Machine-learned estimates follow: all values approximate what the named method would give, and none is a calculation or measurement. Some random noise has been added.

Note that the ML-estimated r²SCAN dopant segregation energy (best interface site relative to the semiconductor interior, negative if the interface is preferred) for the ZrGe/Ge(111) heterointerface hosting nitrogen substituting for Ge (remark: an idealized interface) is -3.4 eV.
Applied to a substitutional indium atom at the interface of Ag3Sb on Si(111) (remark: an idealized interface), ML-estimated r²SCAN gives the segregation energy (best interface site versus semiconductor bulk, negative values favour pile-up) as about -1.56 eV.
We consider interstitial fluorine at the interface that Ge(001) forms with Zn (remark: an idealized interface), for which the ML-estimated r²SCAN segregation energy (dopant energy at the best interface site minus that inside the semiconductor) is -1.1 eV.
Density functional theory with ML-estimated r²SCAN puts the segregation energy (negative when the best interface site is more stable than a site inside the semiconductor) for substitutional gallium at the plane of contact between PtSi (MnP type) and Ge(110) (remark: an idealized interface) at -0.72 eV.
If you need the segregation energy for an interface between Sc0.8Y0.2O1.5 and Si(001) containing one palladium atom in an interstitial position (remark: an idealized interface; a learned potential made the glass), ML-estimated r²SCAN gives -0.33 eV.
For interstitial fluorine at the Nb3Rh/Si(001) interface (remark: an idealized interface), ML-estimated r²SCAN gives the segregation energy as -0.90 eV.
If you need the bulk-to-interface transfer energy (dopant energy at the best interface site minus that in the semiconductor) for substitutional beryllium on the Ge site at the Cu/Ge(110) interface (remark: an idealized interface), ML-estimated r²SCAN gives -0.3 eV.
